Properties predicted by machine learning for possibly hypothetical materials (not simulated directly).

formula  symmetry  theory  in-plane (ab) hole effective mass [m_0]
MnCaNa2Cl6  R3, rhombohedral  ML-r2SCAN+U+rVV10  9.8
ZrTi3O6  R3, rhombohedral  ML-r2SCAN+U  6.3
YBaTlCl6  P312, trigonal  ML-r2SCAN+rVV10  2.02
ZrSi3Te3Se5  P63mc, hexagonal  ML-r2SCAN+rVV10  1.46
Zn2LiBS4  I-42m, tetragonal  ML-r2SCAN  0.88
CdAl3Mg2Li3F18  R-3, rhombohedral  ML-r2SCAN  25.7
Ba7Hf(BO3)6  R-3  ML-r2SCAN  12.2
ThKIO6  P6322, hexagonal  ML-r2SCAN  6.8
Rb2CuAgHg2F12  R-3  ML-r2SCAN  7.2
Sr7H9Br2Cl3  R-3, rhombohedral  ML-r2SCAN+rVV10  2.65
SmTl9Se6  I4/m, tetragonal  ML-r2SCAN+rVV10  0.49
PtMgTeO6  P-31c, trigonal  ML-r2SCAN  5.0